Estimates from a network trained on simulations for real and hypothetical materials (not calculations)

Within ML-r²SCAN, Ta2Rh13Ni8Pt6 (space group Fm-3m) is found to have a predicted bandgap energy of 0.00 eV.